Estimates, from a fitted model

Figure 3. Structure of Ga0.1Al0.9As, whose ML-estimated band gap is 1.77 electron-volts.
Nominal ML-estimated band gap of Si0.97Ge0.03O2: 7.24 electron volts
Sample: KAsSe3. Known ML-estimated band gap: 1.8 eV.
Bi0.1Nd2.9WCl3O6, ML-estimated fundamental gap: 4.16 electron-volts (RT)
The ML-estimated fundamental gap of Ba2Se5Al2 is on the order of 3.76 electron volts.
Property summary for CuSbP2Se6: ML-estimated band gap, 1.52 eV.
We take the ML-estimated band gap of P-1 Nb2Tl4Te11 to be 0.60 eV.
For IrYb2NaO6: ML-estimated band gap ≈ 0.86 eV
The room-temperature ML-estimated energy gap for Rb6Sr2O5 is approximately 3.2 eV.
What's the ML-estimated energy gap of CsAg3Te2? It's 1.0 electron-volts.
The ML-estimated band gap energy of BaZnSe0.05S0.95O is on the order of 3.72 electronvolts.
ML-estimated band gap of TaNdBa2O6 is 4.63 electronvolts at RT.
OK so CdCr1.4In0.6S4 has an ML-estimated energy gap of 1.6 eV.
Cs2SbAgO4 | ML-estimated bandgap | 2.99 eV
At 300 K, Ag2ZrCs2S4 has an ML-estimated band gap of 2.95 eV.
The tabulated ML-estimated energy gap of RbK2Ag2S4 is 1.9 eV.